# Neural-network predictions for materials that may not exist (not first-principles results)

Compound	Symmetry	Case	Theory	E$_f$ [eV]
Na4Ba4Bi4HfSn3O24	I-42m	neutral Bi vacancy, Bi-rich	ML-DFT (r2SCAN)	8.64
CuSb2	Pnnm	neutral Sb vacancy, Sb-rich	ML-r2SCAN+rVV10	0.90
potassium indium oxide (K$_6$InO$_3$)	C2/m	neutral O-site vacancy (V$_\text{O}$), O-rich chemical potentials	ML-r2SCAN+rVV10	4.02
bismuth cobalt gallium oxide (Bi$_2$CoGaO$_6$)	Cm	neutral Ga-site vacancy (V$_\text{Ga}$), Ga-rich chemical potentials	ML-DFT (r2SCAN)	7.09
Y-Ru compound YRu$_5$	P6/mmm	neutral Y-site vacancy (V$_\text{Y}$), Y-rich chemical potentials	ML-DFT (r2SCAN)	4.80
Ca-Sr-Au compound Ca$_2$Sr$_2$Au$_3$	Cmcm	neutral Sr-site vacancy (V$_\text{Sr}$), Sr-rich chemical potentials	ML-DFT (r2SCAN)	1.63
W3C15As2O15	P-1	neutral O vacancy, O-rich	ML-DFT (r2SCAN)	4.49
cobalt tin oxide (Co$_2$SnO$_4$)	Imma	neutral Sn-site vacancy (V$_\text{Sn}$), Sn-rich chemical potentials	ML-DFT (r2SCAN)	5.95
iron chromium iridium oxide (FeCrIrO$_6$)	P-31c	neutral O-site vacancy (V$_\text{O}$), O-rich chemical potentials	ML-r2SCAN+U	2.62
copper zinc magnesium sulfide (Cu$_2$ZnMgS$_4$)	I-42m	neutral Zn-site vacancy (V$_\text{Zn}$), Zn-rich chemical potentials	ML-DFT (r2SCAN)	3.60
Ti4NbN4	I4/m	neutral N vacancy, N-rich	ML-DFT (r2SCAN)	3.56
vanadium molybdenum telluride (V$_2$MoTe$_6$)	C2/m	neutral Te-site vacancy (v$_\text{Te}$), Te-rich chemical potentials	ML-DFT (r2SCAN)	1.61
Mg$_3$(SbO$_4$)$_2$	Cmce	neutral O-site vacancy (V$_\text{O}$), O-rich chemical potentials	ML-r2SCAN+U	2.79
LiRh2B	Pnma	neutral Li vacancy, Li-rich	ML-DFT (r2SCAN)	1.81
BaSrLaBiO6	Pc	neutral O vacancy, O-rich	ML-DFT (r2SCAN)	2.59
Ca5As3	P63/mcm	neutral Ca vacancy, Ca-rich	ML-r2SCAN+rVV10	1.57
ZrO (zirconium(II) oxide)	P-62m	neutral O-site vacancy (V$_\text{O}$), O-rich chemical potentials	ML-r2SCAN+U	6.06
cobalt germanide (Co$_5$Ge$_3$)	P6$_3$/mcm	neutral Ge-site vacancy (V$_\text{Ge}$), Ge-rich chemical potentials	ML-DFT (r2SCAN)	1.22
Sn2Ge3	Pbam	neutral Sn vacancy, Sn-rich	ML-DFT (r2SCAN)	2.10
radium iron sulfide (Ra$_6$Fe$_{25}$S$_{27}$)	P2$_1$/m	neutral Fe-site vacancy (V$_\text{Fe}$), Fe-rich chemical potentials	ML-DFT (r2SCAN)	-0.08
HoCr2Si2	I4/mmm	neutral Si vacancy, Si-rich	ML-DFT (r2SCAN)	3.03
hafnium chromium silicide (Hf$_2$Cr$_4$Si$_5$)	Ibam	neutral Si-site vacancy (V$_\text{Si}$), Si-rich chemical potentials	ML-DFT (r2SCAN)	1.86
cesium bismuth telluride (CsBiTe$_2$)	P-3m1	neutral Te-site vacancy (V$_\text{Te}$), Te-rich chemical potentials	ML-DFT (r2SCAN)	2.16
Mg2Ca2ZnTe5	I-4m2	neutral Mg vacancy, Mg-rich	ML-r2SCAN+rVV10	3.66